Wherever a method is named below, the value is a machine-learned estimate of what it would give, not a calculation or measurement. Some random noise has been added.

The surrogate r2SCAN+rVV10 prediction for the work of separation (relaxed separated slabs minus the joined interface, per unit area, with the impurity on its preferred side) of Cu(111) deposited over a sheet density of 5.4e14 H atoms per cm² on B-ended TaB2(0001) (aluminium diboride structure) (remark: this method has passed no lab check, and failed one on pairs that react) is 2.00 J/m².
The short answer is that the surrogate r2SCAN+rVV10 relaxed work of separation (impurity left on the energetically preferred surface) for the W(110)-on-La2SiO5(-101) (X1 oxyorthosilicate structure) interface carrying B impurities at 1.2e15 cm⁻² (remark: this method failed a lab check: a work of adhesion's change between two substrates) is about 1.2 J/m².
For a system consisting of the Al(111)/MoSi2(001) (molybdenum disilicide structure) boundary decorated with 9.8 atoms/nm² of F (remark: not checked against measurements), the surrogate r2SCAN relaxed work of separation (impurity left on the energetically preferred surface) is 0.39 J/m².
Note that the surrogate r2SCAN impurity-modified work of separation for the Pb(001)-on-MnP-type NiSi(011) interface carrying 1/2 ML of H (remark: not checked against measurements) is 0.8 J/m2.
According to surrogate r2SCAN+rVV10, the relaxed adhesion energy (work per area to split the interface, minimized over which surface keeps the impurity) for a layer of Cu(111) on a substrate of BaO-ended cubic perovskite-type BaZrO3(001) with 11.4 Cl atoms per square nanometre sandwiched between them (remark: this method failed a lab check: a work of adhesion's change between two substrates) equals about 0.79 J/m².
In the surrogate r2SCAN+rVV10 description of La2O3(0001) (A-type sesquioxide structure) coated with CuZn(110), with C at a dose of 1.1e15 cm^-2 at the boundary (remark: this method failed a lab check: a work of adhesion's change between two substrates), the relaxed work of separation (cost per unit area of detaching the film, with the impurity on the more favourable face) is 0.8 J/m2.
With the surrogate r2SCAN functional, the interfacial work of separation (both surfaces relaxed, impurity retained by the one that binds it more strongly) for an interface holding 1.3e15 atoms/cm² of Cl between Au(111) and rhombohedral trifluoride-type AlF3(01-12) (remark: not checked against measurements) works out to 0.2 J/m2.
The relaxed interfacial work of separation for the Cu(111)/Si-ended W5Si3(110) (W5Si3 structure) stack with Cl at a coverage of 0.71 ML between the layers (remark: not checked against measurements), according to surrogate r2SCAN, is 1.3 J/m².
The impurity-modified work of separation that surrogate r2SCAN+rVV10 assigns to the Ta(110)/Ti5Si3(10-10) (Mn5Si3 structure) interface with 9.2 atoms of Ti per square nanometre (remark: this method has passed no lab check, and failed one on pairs that react) is about 4.05 J/m².
The surrogate r2SCAN data give the relaxed separation energy per unit area for Pt(111) deposited over 9.0e14 H atoms per square centimetre on B-ended TiB2(0001) (aluminium diboride structure) (remark: not checked against measurements) as 0.78 J/m².
In this work, the relaxed film-substrate work of separation for the CoAl(110)/Ta-ended TaN(10-11) (tungsten carbide structure) interface after the addition of B impurities at 5.6e14 cm⁻² (remark: not checked against measurements) at the surrogate r2SCAN level is about 4.30 J/m².
